Surrogate-model predictions

Fm-3m ZrC(100) on Fm-3m Pt(100); estimated r2SCAN+rVV10; work of separation: 4 J/m²